Estimated by a model fitted to DFT

| Crystal | Theory | Remark | Work of separation [J m⁻²] |
|---|---|---|---|
| Pm-3m YMg(100) on Pm-3m LaSn3(100) | ML-r2SCAN+rVV10 | - | 2.37 |
| Fm3̄m Rh₂P(100)/Pmc2₁ AlInN₂(110) [wurtzite (10-10)] | ML-r2SCAN+rVV10 | this method failed a lab check: work of separation | 2.97 |
| P6₃/mmc Hf(0001)/Pm3̄m NbIr₃(100) | ML-r2SCAN+rVV10 | - | 6.5 |
| Pm3̄m Sr₃SnO(110)/F4̄3m BeS(110) | ML-r2SCAN+rVV10 | this method failed a lab check: work of separation | 0.52 |
| Mg(0001) coating on MnP-type NiSi(011) | ML-r2SCAN+rVV10 | this method has passed no lab check, and failed one on pairs that react | 2.24 |
| Pm-3m ZrRu(111) on P-3m1 CaZn2P2(0001) | ML-r2SCAN+rVV10 | this method failed a lab check: work of separation | 2.97 |
| Fm3̄m Cu(111)/Cmcm CaAg(001) | ML-r2SCAN+rVV10 | - | 2.27 |
| P6₃/mmc Hf₃Al₃C₅(0001)/R3̄c AlF₃(0001) | ML-r2SCAN+rVV10 | this method failed a lab check: work of separation | 1.87 |
| P6̄2m Pt₂Ge(101̄0)/C222₁ Y₃TaO₇(110) | ML-r2SCAN+rVV10 | this method failed a lab check: work of separation | 1.68 |
| Pnma PdSi(011)/P4/nmm BaHfN₂(001) | ML-r2SCAN+rVV10 | this method failed a lab check: work of separation | 1.26 |
| Pnma Ni₂Si(100)/Im3̄m Mo(110) | ML-r2SCAN+rVV10 | - | 4.58 |
| P63/mmc Ti3AlC2(0001) on Pm-3n Nb3Pt(100) | ML-r2SCAN+rVV10 | - | 4.64 |
| R3̄m PdCoO₂(0001)/Fd3̄m ScNi₂(111) | ML-r2SCAN+rVV10 | - | 5.46 |
| R3̄m LaSb₅O₁₂(101̄4)/P4̄m2 InGaAs₂(100) [zincblende (110)] | ML-r2SCAN+rVV10 | - | 0.89 |
| P21/m TaSe3(10-2) on Im-3m Mo(100) | ML-r2SCAN+rVV10 | - | 2.56 |
| I4/mmm Hf₃Te₂(001)/Pm3̄n V₃Sb(100) | ML-r2SCAN+rVV10 | - | 1.26 |